Task: estimate the ML-r2SCAN+U result for spinel Li2ZnMn3O8.
Answer: spacing of the two lowest conduction bands in the spin channel of the CBM 0.0 eV

Q: What does ML-r2SCAN give for Cu4MgSi2S7 [C2]?
A: The spacing of the two lowest conduction bands in the spin channel of the CBM is 0.1 eV.

Q: What does ML-r2SCAN+rVV10 give for Mn4SnGe7S24 [P63/mmc]?
A: The spacing of the two lowest conduction bands in the spin channel of the CBM is 0.0 eV.

Task: estimate the ML-r2SCAN result for Eu2Ge2O7 [Pnma].
Answer: spacing of the two lowest conduction bands in the spin channel of the CBM 0.0 eV